Machine-learning estimates, not calculations

Q: What does estimated r2SCAN+rVV10 give for R-3m Sb(0001) on I-42m Cu2ZnGeS4(110) (remark: this method failed a lab check: work of separation)?
A: The work of separation is 0.38 J/m².

Q: What does estimated r2SCAN+rVV10 give for Td-TaIrTe₄ (001) on hexagonal Hf (0001)?
A: The work of separation is 1.7 J/m².

Q: What does estimated r2SCAN+rVV10 give for Fm-3m InTe(111) on Pnma GeSe(100) (remark: this method failed a lab check: work of separation)?
A: The work of separation is 0.44 J/m².

Task: estimate the estimated r2SCAN+rVV10 result for tetragonal CoGa₃ (111) on hexagonal AlB₂ (0001).
Answer: work of separation 2.38 J/m²

Q: What does estimated r2SCAN+rVV10 give for Fm-3m Ca(100) on Fm-3m HoS(100)?
A: The work of separation is 1.29 J/m².

Q: What does estimated r2SCAN+rVV10 give for monoclinic ZrS₃ (001) on tetragonal CuBSe₂ (103)?
A: The work of separation is 0.34 J/m².

Task: estimate the estimated r2SCAN+rVV10 result for scheelite-type SrZnF₄ (001) on orthorhombic Bi₂SiO₅ (100).
Answer: work of separation 1.68 J/m²

Q: What does estimated r2SCAN+rVV10 give for orthorhombic CaSO₄ (001) on hexagonal CdS (101̄0)?
A: The work of separation is 0.3 J/m².

Task: estimate the estimated r2SCAN+rVV10 result for Fm-3m MgO(100) on R-3m NiCl2(0001).
Answer: work of separation 0.4 J/m²

Task: estimate the estimated r2SCAN+rVV10 result for cubic ZrMo₂ (111) on cubic TiIr₃ (110).
Answer: work of separation 5.78 J/m²

Task: estimate the estimated r2SCAN+rVV10 result for hexagonal HfB₂ (101̄1) on hexagonal Hf₂S (0001).
Answer: work of separation 4.34 J/m²

Task: estimate the estimated r2SCAN+rVV10 result for hexagonal Hf₅Ge₃ (101̄1) on B2 TiTc (111).
Answer: work of separation 4.35 J/m²